These calculated values have been blurred a little, so none is exact

[approximate HSE06] rhombohedral LaAlO3 (space group R-3c), Hf on Al's site next to Sr on La's site: +1/0 transition level relative to the CBM (downward) = 4.88 eV
[approximate HSE06] bulk 2H-MoS2, Cl on the S site paired with substitutional Cl on the S sublattice: energy of the +1/0 transition below the conduction band bottom = 0.67 eV